LuVO4 (lutetium orthovanadate) (I41/amd, tetragonal), titanium dopant on a vanadium site (Ti_V) | ML-HSE06 (remark: further charges may be stable) | charge-state transition level (+/0) referenced to the VBM 0.53 eV
SrGe2O4 (I41/a, tetragonal) | ML-r2SCAN+U | shear modulus of elasticity 29.2 GPa
non-crystalline silicon-arsenic-tellurium-selenium (9 at.% Si, 34 at.% As, 37 at.% Te and 20 at.% Se) | an ML model of a learned potential | mass density (ρ) 4.65 g/cm3
amorphous SiO2/HfO2 with an oxide layer of Tl | ML-r2SCAN (remark: a learned potential made the glass; this method failed a lab check; the HfO2 is largely crystalline) | threshold voltage shift ΔVth -1.157 V
TiTa2Zr2Ba4O15 (C2/m, monoclinic) | ML-r2SCAN | formation energy -3.46 eV/atom
non-crystalline copper-silicon-carbon-oxygen (27 at.% Cu, 15 at.% Si, 50 at.% C and 8 at.% O, density 2.955 g/cm³) | ML-r2SCAN+rVV10 (remark: a learned potential made the glass) | Young modulus 272 GPa
Ga3AlSb4 (I-42m), Li on Sb's site | ML-DD-RSH-CAM (remark: further charges may be stable) | charge-state transition level (0/-) referenced to the VBM 0.19 eV
Rh-Au-Sn compound RhAu2Sn4 (C2/m, monoclinic) | ML-r2SCAN | bulk modulus 92 GPa